Estimates, from a fitted model

For CsCeSe4: ML-estimated band gap ≈ 1.5 eV
For Mg4Sb3: ML-estimated band gap ≈ 1.3 eV